Machine-learning estimates, not calculations

ML-r²SCAN+rVV10 run on film of ZnS(110) [F-43m] on CdP2(110) [Pna2_1] finished: work of separation per unit area = 0.6 J m⁻²
ML-r²SCAN+rVV10 run on CuAu(101)/Sr-terminated orthorhombic perovskite-structured SrZrO3(010) stack (remark: this method failed a lab check: a work of adhesion's change between two substrates) finished: interface separation energy = 0.9 J m⁻²